Estimates for ideal, clean interfaces

Task: estimate the surrogate r2SCAN+rVV10 result for SiC(100) (F-43m) on GeS(100) (Pnma).
Answer: ideal work of separation (W_sep) 3.3 J/m²

Task: estimate the surrogate r2SCAN+rVV10 result for LuIr2(111) (Fd-3m) on MgAl2C2(0001) (P-3m1) (remark: this method failed a lab check: work of separation).
Answer: ideal work of separation (W_sep) 2.7 J/m²